Rough figures, taken from calculations and perturbed at random

Task: estimate the approximate r2SCAN result for Ga migration by the vacancy mechanism in BAs (F-43m) (zinc-blende, on B's site, paired with a vacancy of B, charge -3) (remark: The r2SCAN search in 216 sites also met a path whose top is at only about 3.4 eV).
Answer: migration barrier for 3D percolation 3.27 eV

Task: estimate the approximate HSE06 result for Mn migration by the interstitial mechanism in ZnSe (F-43m) (zinc-blende, charge +1, unpaired electrons: 4).
Answer: migration barrier for 3D percolation 0.17 eV

Q: What does approximate r2SCAN give for iron hopping between interstitial positions in C (Fd-3m, #227) (diamond-cubic, neutral, unpaired electrons: 2)?
A: The migration barrier for 3D percolation is 1.44 eV.

Task: estimate the approximate r2SCAN result for hafnium hopping between interstitial positions in Y₂O₃ (yttrium oxide) (Ia-3, #206) (bixbyite, +2 charge state).
Answer: migration barrier for 3D percolation 2.23 eV

Task: estimate the approximate r2SCAN result for beryllium hopping between interstitial positions in BN (F-43m, #216) (zinc-blende, +2 charge state).
Answer: migration barrier for 3D percolation 2.25 eV

Q: What does approximate r2SCAN give for hafnium hopping between interstitial positions in WS₂ (tungsten sulfide) (P6₃/mmc, #194) (bulk 2H, neutral) (remark: In r2SCAN a form with the displaced host atom further from the guest, or the host further rearranged, lies up to 0.2 eV below the lowest compact form; If the spin changes on the way, to 2 unpaired electrons, the barrier in r2SCAN could be as low as 0.64 eV; If the spin changes on the way, to 2 unpaired electrons, the barrier in HSE06 could be as low as 0.69 eV)?
A: The (0 0 1) in-plane migration barrier is 0.81 eV.

Task: estimate the approximate r2SCAN result for gallium-vacancy-assisted migration of gallium-site boron in GaAs (gallium arsenide) (F-43m, #216) (zinc-blende, -3 charge state).
Answer: migration barrier for 3D percolation 3.26 eV

Task: estimate the approximate r2SCAN result for gallium-vacancy-assisted migration of gallium-site yttrium in GaN (gallium nitride) (P6₃mc, #186) (wurtzite, -3 charge state).
Answer: (0 0 1) in-plane migration barrier 2.31 eV

Task: estimate the approximate r2SCAN result for Cu migration by the interstitial mechanism in Ga2O3 (C2/m) (β-phase, charge +1).
Answer: migration energy (E_m) parallel to [0 1 0] 0.07 eV

Q: What does approximate r2SCAN give for nitrogen hopping between interstitial positions in SiC (F-43m, #216) (3C, neutral, unpaired electrons: 1)?
A: The migration barrier for 3D percolation is 2.06 eV.

Task: estimate the approximate r2SCAN result for sulfur hopping between interstitial positions in ZnO (zinc oxide) (P6₃mc, #186) (wurtzite, +2 charge state).
Answer: (0 0 1) in-plane migration barrier 0.7 eV

Task: estimate the approximate r2SCAN result for B migration by the interstitial mechanism in GeO2 (P42/mnm) (rutile, charge +3).
Answer: migration energy (E_m) parallel to [0 0 1] 1.2 eV

Q: What does approximate r2SCAN give for antimony hopping between interstitial positions in Al₂O₃ (aluminum oxide) (C2/m, #12) (θ-phase, +5 charge state)?
A: The migration energy (E_m) parallel to [0 1 0] is 2.73 eV.

Q: What does approximate r2SCAN give for silver hopping between interstitial positions in BeO (beryllium oxide) (P6₃mc, #186) (wurtzite, +1 charge state) (remark: In r2SCAN a form with the displaced host atom further from the guest, or the host further rearranged, lies up to 0.2 eV below the lowest compact form)?
A: The (0 0 1) in-plane migration barrier is 0.96 eV.

Q: What does approximate r2SCAN give for S migration by the vacancy mechanism in SrTiO3 (I4/mcm) (tetragonal, on O's site, paired with a vacancy of O, charge +2)?
A: The migration barrier for 3D percolation is 1.46 eV.

Q: What does approximate r2SCAN give for cobalt-vacancy-assisted migration of cobalt-site tantalum in Co (P6₃/mmc, #194) (hcp)?
A: The migration barrier for 3D percolation is 1.07 eV.